Estimated by a model fitted to DFT

| compound | method | remark | work of interfacial separation [J/m^2] |
|---|---|---|---|
| F-43m LiZnP(110) on I-42d AgInS2(110) | estimated r²SCAN+rVV10 | - | 1.37 |
| ZrN (100)/InSb (100) | estimated r²SCAN+rVV10 | this method failed a lab check: work of separation | 1.24 |
| Ta6S (001)/VH2 (111) | estimated r²SCAN+rVV10 | - | 3.41 |
| WSi2 (001)/MnAs (10-10) | estimated r²SCAN+rVV10 | - | 1.82 |
| Al (100)/IrGe (011) | estimated r²SCAN+rVV10 | - | 2.5 |
| TaNi3 (100)/Zr (0001) | estimated r²SCAN+rVV10 | - | 4.42 |
| Im-3m W(110) on P21/c NdPO4(010) | estimated r²SCAN+rVV10 | this method failed a lab check: work of separation | 1.2 |
| HfW2 (110)/BaPd (010) | estimated r²SCAN+rVV10 | - | 2.33 |
| C2/m Pt3Si(11-1) on Pnma YScO3(110) | estimated r²SCAN+rVV10 | this method failed a lab check: work of separation | 1.96 |
| RbLuO2 (10-14)/SiO2 (100) (I-42d) | estimated r²SCAN+rVV10 | - | 2.64 |
| Pnma Cr3C2(001) on Fm-3m NbC(100) | estimated r²SCAN+rVV10 | - | 3.54 |
| Pm-3n Mo3Si(111) on P63/mmc MoTe2(0001) | estimated r²SCAN+rVV10 | this method failed a lab check: work of separation | 1.41 |
| TiSb2 (101)/Zr2Si (101) | estimated r²SCAN+rVV10 | - | 3.1 |
| LaS (100)/Al (100) | estimated r²SCAN+rVV10 | - | 1.28 |
| Co2B (101)/Ca2SiO4 (100) | estimated r²SCAN+rVV10 | this method failed a lab check: work of separation | 1.15 |
| PrHg (110)/Ni (111) | estimated r²SCAN+rVV10 | - | 3.08 |
| Lu (0001)/K2S (111) | estimated r²SCAN+rVV10 | this method failed a lab check: work of separation | 0.48 |
| Pm-3m ScAl3(100) on I4/mmm MoSi2(110) | estimated r²SCAN+rVV10 | - | 2.94 |
| Ca (110)/ScSe (100) | estimated r²SCAN+rVV10 | - | 0.93 |
| TmTl (111)/Gd2BiO2 (101) | estimated r²SCAN+rVV10 | - | 1.86 |
| Im-3m Na(100) on Pm-3m LaSn3(100) | estimated r²SCAN+rVV10 | - | 1 |
| LaRh (010)/TiAl3 (112) | estimated r²SCAN+rVV10 | - | 2.09 |
| SnSe2 (0001)/SrHfO3 (001) | estimated r²SCAN+rVV10 | - | 0.36 |
| InS (010)/Te (10-10) | estimated r²SCAN+rVV10 | - | 0.31 |